BCuPt3 (R-3m, no. 166); ML-r2SCAN; real dielectric function ε1(633 nm) -8.0